Ba2 Cl1 Cs1 S4 Sn1 (I4/mcm, tetragonal) / ML-r2SCAN+rVV10 / vibrational free energy (100 K) 20.8 meV/atom